Machine-learning estimates, not calculations

crystal	space group	case	theory	result
LaAlO3	-	Fe atom at an interstitial site with charge 0, rhombohedral	ML-r2SCAN	energy barrier for diffusion (excluding formation) 1.28 eV
GeO2	-	+1 state of B interstitial, α-quartz	surrogate r2SCAN	migration barrier 1.51 eV
Nb	Im-3m	vacancy-assisted F on Nb sites (with V_Nb), bcc	ML-r2SCAN	migration barrier 1.08 eV
Ga2O3	C2/m	-1 state of As(i), β-phase	ML-predicted r2SCAN	migration energy 0.71 eV
silicon	-	Hf_Si–V_Si complex in charge state +1	surrogate HSE06	migration enthalpy 2.17 eV
ZnS	F-43m	Sn_i in charge state 0, zinc-blende	ML-r2SCAN	rate-limiting migration barrier 0.75 eV
TaN	P-6m2	Ba migration by the vacancy mechanism, WC-type, on Ta's site, paired with a vacancy of Ta	surrogate r2SCAN	activation energy for migration 4.51 eV
ZnTe	-	interstitially diffusing Pt with charge 0, zinc-blende	surrogate HSE06	migration energy 0.67 eV
MgO	Fm-3m	Y_Mg with a neighbouring V_Mg carrying total charge -1, rock-salt	surrogate HSE06	long-range migration barrier 2.77 eV
SiC	-	0 state of interstitial Ti, 3C	estimated HSE06	rate-limiting migration barrier 2.19 eV
wurtzite AlN	-	substitutional Re on the Al sublattice diffusing with a Al vacancy with charge +1	ML-predicted r2SCAN	activation energy for migration 3.13 eV
ZrO2	-	+3 state of mobile interstitial Ti, monoclinic	surrogate r2SCAN	hopping barrier for long-range diffusion 2.47 eV
zircon, ZrSiO4	-	interstitial Hf atoms, q = +2	ML-estimated r2SCAN	long-range migration barrier 0.72 eV
ZnSe	F-43m	Fe on the Zn site paired with a Zn vacancy carrying total charge -1, zinc-blende	estimated HSE06	migration barrier 1.4 eV
ZnO	-	S atom at an interstitial site carrying total charge -2, wurtzite	ML-HSE06	hopping barrier for long-range diffusion 1.06 eV
β-Si3N4	-	interstitial C with charge -2	surrogate r2SCAN	rate-limiting migration barrier 1.05 eV